amorphous Si80La20 oxynitride with 50% N
functional: ML-r2SCAN
remark: a learned potential made the glass
static relative permittivity: 10.8

film of orthorhombic TiSi(001) on tetragonal Zr3GeO8(001)
functional: ML-r²SCAN+rVV10 with HSE06 band edges
remark: this method failed a lab check
n-type barrier height: 1.37 eV

TlBa4Ti2Ta3O16 in P4/mmm
functional: ML-r²SCAN+rVV10
average electron effective mass: 0.63 m_0

Na2SrCl4 (100) in Cmc21, No. 36
functional: ML-r²SCAN+D4
surface energy: 0.33 J/m²

amorphous Ta83Hf13Ti4 oxide
functional: ML-r²SCAN+rVV10
remark: a learned potential made the glass
modulus of elasticity: 97 GPa

Ba4TeSe3 in I4/mmm, (101) surface
functional: ML-r2SCAN
surface energy: 0.50 J/m²

Cr4Ga3Sn2Sb15 in P4mm, No. 99
functional: ML-r²SCAN+rVV10
incompressibility: 60 GPa

ZnCr2O4 (001) in C2/m, No. 12
functional: ML-r2SCAN
ionization energy: 5.08 eV